ML estimates for real and hypothetical materials (not first-principles results).

ML-r2SCAN meta-GGA predicts that K2Al8Sb2MoO19 (P-1) has a rigidity modulus of 36.6 GPa.